Estimated by a model fitted to DFT

The Ge_Al-P_La pair in rhombohedral LaAlO3 was studied in ML-estimated HSE06 (remark: shallow levels aren't counted), where its CBM-referenced depth of ε(-2/-3) equals 0.49 eV. Within ML-predicted HSE06, a nearest-neighbor pair of a chromium interstitial and a missing boron atom in cubic BAs (remark: shallow levels aren't counted) is found to have a -1/-2 level, VBM-referenced of 1.54 eV. A vanadium-on-Si substitution complexed with a Ta-on-Si substitution in 4H-silicon carbide was studied in surrogate HSE06, where its pairing energy (Fermi energy at the valence band edge, positive means attraction) equals -0.22 eV. Within estimated HSE06, P occupying one In site with substitutional Zr on the In site as its nearest neighbour in bixbyite In2O3 is found to have an association energy for P_In(0) + Zr_In(+1) → P_In–Zr_In(+1) of 0.39 eV. Re on Sn's site next to a vacancy of Sn in rutile SnO2 (P42/mnm) was studied in ML-predicted HSE06, where its binding energy (attraction positive) for Re_Sn(+2) + v_Sn(-1) → Re_Sn–v_Sn(+1) equals 3.23 eV. Within ML-HSE06, Cu on In's site next to Ge on In's site in In0.5Ga0.5As, with In and Ga in alternate (001) planes (the real alloy is mostly random) (remark: shallow levels aren't counted) is found to have a transition level above valence band (0/-1) of 0.11 eV. Ag on Zr's site next to N on O's site in monoclinic ZrO2 (P21/c) was studied in ML-predicted HSE06, where its binding energy for Ag_Zr(-3) + N_O(-1) → Ag_Zr–N_O(-4) equals -0.62 eV. Within surrogate HSE06, C at a site normally held by Zr paired with La on the Hf sublattice at nearest-neighbour distance in Hf0.5Zr0.5O2 in hafnia's polar orthorhombic form, with Hf and Zr in alternate (001) planes (remark: shallow levels aren't counted) is found to have a transition level above valence band (0/-1) of 1.16 eV. Within surrogate HSE06, Ni on interstitial sites carrying total charge +4 in TiO2 (anatase) is found to have an activation energy for migration of 1.12 eV. Within estimated HSE06, a complex of a Si atom occupying a Sn site and interstitial C in alpha-SnO (P4/nmm) (remark: shallow levels aren't counted) is found to have a ε(+2/0) referenced to the valence band edge of 0.53 eV. A complex of a single Nb atom replacing Si and substitutional Ni on the Si site at nearest-neighbour separation in HfSiO4 (I41/amd) was studied in surrogate HSE06 (remark: shallow levels aren't counted), where its ε(-2/-3) − E_V equals 6.14 eV. Within ML-estimated HSE06, a complex of Ca substituting for B and Mg on the B site in bulk hexagonal BN (remark: shallow levels aren't counted) is found to have a transition level for +2/+1 relative to the VBM of 0.55 eV. Within ML-HSE06, the 1NN complex of the Mn_Al substitutional defect with the Cl_N substitutional defect in wurtzite AlN is found to have a stabilization energy of the pair in Cl_N(+2) + Mn_Al(-1) → Cl_N–Mn_Al(+1) of 1.72 eV. S on interstitial sites, q = -2 in orthorhombic YF3 was studied in ML-estimated HSE06, where its migration energy equals 1.11 eV. The Na_Al-Si_Al complex in sapphire (Al2O3) was studied in surrogate HSE06 (remark: shallow levels aren't counted), where its transition level above valence band (+1/0) equals 0.9 eV. Within estimated HSE06, the nearest-neighbour pair of Se at a site normally held by N and substitutional Sc on the Ga site in wurtzite GaN is found to have an energy gain upon Sc_Ga(0) + Se_N(+1) → Sc_Ga–Se_N(+1) of -0.03 eV.